(0001)-oriented MgAt2 surface (P-3m1) / ML-r²SCAN+rVV10 / ionization energy 6.10 eV
Li2MgCl4 (Fd-3m), (111) surface / ML-DFT (r2SCAN) / ionization energy 7.24 eV
(001)-oriented GaO2 surface (Pbca) / ML-r²SCAN+U+rVV10 / ionization energy 7.27 eV
(010)-oriented ZnCo2O5 surface (C2/m) / ML-DFT (r2SCAN) / ionization energy 5.97 eV